Neural-network predictions for real and hypothetical materials (not first-principles results):

Task: estimate the ML-r²SCAN+rVV10 with HSE06 band edges result for K(110) on ZnF2(110) (rutile structure).
Answer: electron barrier 0.22 eV